Q: What does ML-r²SCAN give for MnPd2CdSb2 (space group I-42d)?
A: The largest site-resolved magnetic moment is 4.2 Bohr magnetons.

Q: What does ML-r²SCAN give for Ba4Cu (space group Pm-3m)?
A: The ⟨ε_2^inter⟩ (800–2500 nm) is 26.8.

Task: estimate the ML-r²SCAN shifted to the HSE06 gap result for AlSn2NbO8 (space group P321).
Answer: birefringence Δn at long wavelengths 0.082

Q: What does ML-r²SCAN give for ordered Zn3In0.5Ga0.5 (space group Pmm2)?
A: The figure of merit ρ_0λ is 9.7 ×10⁻¹⁶ Ω m².

Task: estimate the ML-r²SCAN shifted to the HSE06 gap result for K2RbH6F9 (space group C2/c).
Answer: birefringence Δn at long wavelengths 0.0179

Task: estimate the ML-r²SCAN result for TaMoRhPt (space group Pmmm).
Answer: cohesive energy E_c 6.71 eV per atom

Task: estimate the ML-r²SCAN result for ZrIr3Fe8 (space group P3m1).
Answer: spin polarization of the current 33 %

Task: estimate the ML-r²SCAN with HSE06's shift result for amorphous Si60La33Mg7 oxide (remark: a learned potential made the glass; this method failed a lab check).
Answer: index of refraction (n) for 633 nm light 1.720

Task: estimate the ML-r²SCAN with HSE06 band edges result for a missing Cd atom (VCd) in ZnCd4Ga4Hg6S17 (space group Cc) (under the most favorable growth conditions for the defect) (remark: further charges may be stable).
Answer: E_f(q = +2, E_F = E_VBM) 0.50 eV

Q: What does ML-r²SCAN give for Y2Be2SiO7 (space group P1)?
A: The C12 is 104 GPa.

Task: estimate the ML-r²SCAN+U+rVV10 shifted to the HSE06 gap result for CdPtCl6 (space group P-31m).
Answer: 589 nm absorption coefficient due to k-conserving transitions 0.0 per μm

Q: What does ML-r²SCAN give for Zr6NiAs2 (space group P-62m)?
A: The spectral reflectance R(λ) at 650 nm is 56.5 %.

Task: estimate the ML-r²SCAN+rVV10 result for CdSn2S2Cl2 (space group C2/m).
Answer: cohesive energy E_c 3.28 eV per atom

Task: estimate the ML-r²SCAN+U result for Sr4Mo4As3O20 (space group P2_1).
Answer: predicted direct-gap volume deformation potential a_V 0.52 eV

Task: estimate the ML-r²SCAN+rVV10 result for Rb2USb2Se6 (space group C2/m).
Answer: energy difference between the first and second conduction bands 0.16 eV

Task: estimate the ML-r²SCAN+rVV10 result for ordered LiAlTe0.5Se1.5 (space group C2).
Answer: frequency of the highest longitudinal optical (LO) mode at the Γ point 424 cm⁻¹